| crystal | symmetry | system | method | remark | ionization potential [eV] |
|---|---|---|---|---|---|
| C1 Ge1 N2 (01-12) | R-3m, rhombohedral | from the bulk band edges | ML-HSE06 | - | 5.49 |
| Ba1 F6 Pt1 (0001) | R-3, rhombohedral | from the bulk band edges | ML-r2SCAN+U | - | 8.02 |
| La2TiSiO6 | P21/c | (001) surface, from the bulk band edges | ML-r2SCAN+U | - | 2.74 |
| BiTaO4 | C2/m | (010) surface, from the bulk band edges | ML-HSE06 | - | 6.28 |
| Al2 In1 Sb3 (0 1 5) | Imm2, orthorhombic | from the bulk band edges | ML-r2SCAN+rVV10 | - | 4.92 |
| B1 O4 Sr1 Y1 (1 0 1) | Pnma, orthorhombic | from the bulk band edges | ML-r²SCAN | - | 5.44 |
| N1 O2 Y1 Zr1 (1 1 0) | C2/c, monoclinic | from the bulk band edges | ML-r²SCAN | - | 5.01 |
| As1 K1 S5 Sn1 (2 0 1) | Pbam, orthorhombic | from the bulk band edges | ML-HSE06 | - | 6.17 |
| Cs4 Fe1 O8 W1 (0 0 1) | P2_1/m, monoclinic | from the bulk band edges | ML-r²SCAN | - | 4.22 |
| Ba1 Be2 F8 Zn1 (1 1 0) | C2/m, monoclinic | from the bulk band edges | ML-r²SCAN | - | 9.09 |
| Hf2CoIrBi2 | Pm | (10-1) surface, from the bulk band edges | ML-r²SCAN | - | 4.01 |
| PrBi2O4Br | P4/mmm | (114) surface, from the bulk band edges | ML-HSE06 | 4f levels left out | 6.18 |
| N2O5 | C2/c | (001) surface, from the bulk band edges | ML-HSE06 | - | 9.28 |
| N1 Nb3 Ni3 O16 Sr7 (1 -1 0) | P-1, triclinic | from the bulk band edges | ML-HSE06 | - | 4.53 |
| spinel CaY2S4 (1 1 1) | - | from the bulk band edges | ML-r²SCAN | - | 4.63 |
| Ag2 Ca1 Se4 Si1 (0 0 1) | I222, orthorhombic | from the bulk band edges | ML-r2SCAN+rVV10 | - | 4.48 |
| Mg1 O1 S1 Sr1 (1 0 2) | P4/mbm, tetragonal | from the bulk band edges | ML-HSE06 | - | 4.91 |
| Li1 O4 Sb1 Zn1 (1 0 0) | P4_322, tetragonal | from the bulk band edges | ML-HSE06 | - | 7.68 |
| Ac2Si2O7 | P21/c | (001) surface, from the bulk band edges | ML-r²SCAN | - | 6.46 |
| Co1 Mn1 O8 P2 (1 1 0) | Pmn2_1, orthorhombic | from the bulk band edges | ML-HSE06 | - | 9.57 |
| Cu2InAlS4 | I-42m | (001) surface, from the bulk band edges | ML-HSE06 | - | 5.47 |
| BaTa6O16 | Cm | (010) surface, from the bulk band edges | ML-r²SCAN | - | 6.88 |
| YCr2ZrO6 | P21 | (100) surface, from the bulk band edges | ML-r²SCAN | - | 3.62 |
| Cu1 Ga1 P1 S5 (0 0 1) | Pnma, orthorhombic | from the bulk band edges | ML-HSE06 | - | 6.45 |